# ML estimates

Calculations on the cubic SiGe(110)/cubic MgAl$_2$O$_4$(100) heterojunction with ML-r²SCAN+rVV10 with HSE06 band edges yield a conduction band discontinuity ΔE$_c$ (positive if higher in the film) of -1.84 eV.

With ML-r²SCAN+U, we obtain for Rb13Na3Zn2Fe17O40 (P-1) a P-wave velocity V$_P$ of 4.49 km/s.

With ML-DFT-r2SCAN, we obtain for Sr$_2$Ag$_6$ZnGa (R$\bar{3}$m) a minimum unscreened ħω_p over polarizations of 3.61 eV.

Calculations on Fe3Sb7O13Cl (R3c) (at 300 K) with ML-r²SCAN+U yield a 100 × κ$_C$/(κ$_P$ + κ$_C$) of 26.9.

With ML-DFT-r2SCAN, we obtain for Sr2TaGaNiSn (F-43m) (at 300 K) a median group velocity of heat-carrying phonons of 2.10 km/s.

With ML-DFT-r2SCAN, we obtain for RaC$_4$O$_4$ (I4/mcm) a largest ω$_{LO}$ among the polar modes of 1725 1/cm.

Calculations on Ag$_2$Al$_2$Se$_3$O (P6$_3$) (300 K) with ML-DFT-r2SCAN yield a Λ$_{median}$ of heat-carrying phonons of 3.37 nm.

With ML-DFT-r2SCAN, we obtain for the neutral zinc vacancy in CoNi$_2$Zn (I4/mmm) (zinc chemical potential at its upper limit) a total magnetic moment change ΔM of 0.96 μB.

With ML-DFT-r2SCAN, we obtain for La$_3$Zr$_2$Zn$_8$In$_5$Ag$_4$ (Cm) a R at λ = 450 nm of 55.6 %.

Calculations on a film of cubic LaCd(100) on cubic TiRe(111) with ML-r²SCAN+rVV10 yield a CPD of -1.34 eV.

Calculations on a-SiO$_2$–La$_2$O$_3$–TiO$_2$–HfO$_2$ (40.5 mol% SiO$_2$, 19 mol% La$_2$O$_3$, 21.4 mol% TiO$_2$, 19 mol% HfO$_2$) with ML-r²SCAN with HSE06's shift (remark: a learned potential made the glass; this method failed a lab check) yield a n(633 nm) of 1.923.

Calculations on palladium(II) disulfate (PdS$_2$O$_7$) (P2$_1$/c) (300 K) with ML-DFT-r2SCAN yield a median group velocity of heat-carrying phonons of 2.36 km/s.